Machine-learning estimates, not calculations

compound, symmetry, case, method, remark, thermodynamic -1/-2 level above the valence band [eV]
monoclinic HfO2, P21/c, interstitial Ni directly beside a single F interstitial, estimated HSE06, shallow levels aren't counted, 5.55